Surrogate-model predictions

- wurtzite gallium nitride, complex formed by magnesium at the gallium position and carbon in an interstitial position (Mg_Ga–C_i): ML-estimated HSE binding energy (positive if they attract) (Mg_Ga(-1) + C_i(+1) → Mg_Ga–C_i(0)) 0.99 eV
- cubic Sc2O3 (Ia-3), Na on Sc's site next to interstitial H: ML-HSE binding energy (positive if they attract) (Na_Sc(-2) + H_i(+1) → Na_Sc–H_i(-1)) 0.95 eV